Estimates, from a fitted model

Typical value at room temperature, ML-estimated band gap of Mg2AgIn0.8Bi0.2Se4: 1.52 electron volts